Surrogate-model predictions

Compound  Symmetry  System  Functional  Remark  Result
monoclinic HfO2  -  complex of a single Ag atom replacing Hf and one Ti atom in place of a host Hf atom at nearest-neighbour separation  estimated HSE06  shallow levels aren't counted  energy of the -3/-4 transition above the valence band top 4.57 eV
monoclinic ZrO2  -  nearest-neighbour pair of Be at a site normally held by Zr and Sn on the Zr sublattice  estimated HSE06  shallow levels aren't counted  E(+1/0) − E_VBM 0.78 eV
alpha-quartz SiO2  -  nearest-neighbour pair of Mg substituting for Si and Sc substituting for Si  ML-HSE06  shallow levels aren't counted  -1/-2 ionization level above the VBM 4.02 eV
bulk hexagonal BN  -  iron interstitial next to an iron interstitial  ML-estimated HSE06  shallow levels aren't counted  transition level above valence band (+2/+1) 2.17 eV
HfZrO4  Pc  Be on the Hf sublattice paired with W on the Hf sublattice at nearest-neighbour distance, an ordered alloy  ML-HSE06  shallow levels aren't counted  -1/-2 level relative to the VBM 3.91 eV
beta-Si3N4  -  nearest-neighbour pair of Sb at a site normally held by Si and Zr at a site normally held by Si  estimated HSE06  shallow levels aren't counted  thermodynamic charge transition level (+1/-1) from the valence band 3.36 eV
hexagonal La2O3  -  one H atom in an interstitial position immediately neighbouring a single Cl atom replacing O  surrogate HSE06  shallow levels aren't counted  transition level above valence band (-1/-2) 5.17 eV
zinc-blende SiGe  F-43m  V_Si-Cu_i pair, an ordered alloy  ML-estimated HSE06  shallow levels aren't counted  energy of the +1/0 transition above the valence band top 0.04 eV
bixbyite In2O3  -  first-neighbour pair formed by substitutional Cu on the In site and N at a site normally held by O  ML-HSE06  shallow levels aren't counted  thermodynamic 0/-1 level above the valence band 2.58 eV
diamond-cubic Ge  -  interstitial Li next to interstitial Na  ML-estimated HSE06  shallow levels aren't counted  thermodynamic charge transition level (+2/0) from the valence band 0.62 eV
c-BAs  -  substitutional Sr on the B site as a nearest neighbour of Si on the B sublattice  surrogate HSE06  shallow levels aren't counted  ε(+1/0) referenced to the valence band edge 0.55 eV
3C-SiC  -  complex of N at an interstitial site and Ag substituting for Si at nearest-neighbour separation  ML-estimated HSE06  shallow levels aren't counted  ε(-1/-2) referenced to the valence band edge 1.75 eV